Output of a DFT surrogate for materials that may not exist (not calculations):

Mg7ZrP4N16 (space group Pm); ML-r2SCAN, quasi-harmonic to first order; mean linear thermal expansion at 300 K by r2SCAN: 5.0 10⁻⁶/K
RaLa<sub>2</sub>O<sub>4</sub> (space group Pnma, orthorhombic); ML-r2SCAN meta-GGA; mean linear thermal expansion at 300 K: 11.8 ppm/K
Rb<sub>2</sub>CdCr<sub>2</sub>O<sub>8</sub>·2H<sub>2</sub>O (space group P-1, triclinic); ML-r2SCAN meta-GGA; mean linear thermal expansion at 300 K: 20.1 ppm/K
PtSnO<sub>4</sub> (space group Imma, orthorhombic); ML-r2SCAN, quasi-harmonic to first order; mean linear thermal expansion at 300 K by r2SCAN: 4.6 10⁻⁶/K
ordered Mg<sub>0.5</sub>Zn<sub>0.25</sub>Hg<sub>0.25</sub>Te (space group R3m, rhombohedral); ML-r2SCAN+rVV10; mean linear thermal expansion at 300 K: 5.5 ppm/K
ordered Hf<sub>0.25</sub>Ti<sub>0.75</sub>Mn (space group P4/mmm, tetragonal); ML-r2SCAN, quasi-harmonic to first order; mean linear thermal expansion at 300 K by r2SCAN: 12.3 10⁻⁶/K
Mg<sub>3</sub>Mn<sub>9</sub>Cr<sub>4</sub>N<sub>12</sub> (space group P3, trigonal); ML-r2SCAN, quasi-harmonic to first order; mean linear thermal expansion at 300 K by r2SCAN: 8.8 10⁻⁶/K
Ca3ZrO5 (space group R3m); ML-r2SCAN meta-GGA; mean linear thermal expansion at 300 K: 9.6 ppm/K
CrAl<sub>2</sub> (space group P6/mmm, hexagonal); ML-r2SCAN meta-GGA; mean linear thermal expansion at 300 K: 13.9 ppm/K
SeTe (space group R3m, rhombohedral); ML-r2SCAN+rVV10, quasi-harmonic to first order; mean linear thermal expansion at 300 K by r2SCAN: 19.0 10⁻⁶/K
C<sub>12</sub>H<sub>8</sub>O<sub>4</sub>N<sub>2</sub> (space group P-1, triclinic); ML-r2SCAN, quasi-harmonic to first order; mean linear thermal expansion at 300 K by r2SCAN: 18.4 10⁻⁶/K
TiV<sub>2</sub>B<sub>2</sub> (space group Immm, orthorhombic); ML-r2SCAN, quasi-harmonic to first order; mean linear thermal expansion at 300 K by r2SCAN: 5.7 10⁻⁶/K
K2GaAs2 (space group P21/c); ML-r2SCAN, quasi-harmonic to first order; mean linear thermal expansion at 300 K by r2SCAN: 23.8 10⁻⁶/K
GaNi<sub>2</sub>Ag<sub>3</sub>AsSe<sub>7</sub> (space group I-42m, tetragonal); ML-r2SCAN meta-GGA; mean linear thermal expansion at 300 K: 8.9 ppm/K
HfTaN<sub>2</sub> (space group Pnma, orthorhombic); ML-r2SCAN, quasi-harmonic to first order; mean linear thermal expansion at 300 K by r2SCAN: 5.6 10⁻⁶/K
Hf<sub>2</sub>Al<sub>6</sub>Cu<sub>6</sub>Pd<sub>3</sub>W<sub>3</sub> (space group Pmmm, orthorhombic); ML-r2SCAN, quasi-harmonic to first order; mean linear thermal expansion at 300 K by r2SCAN: 9.4 10⁻⁶/K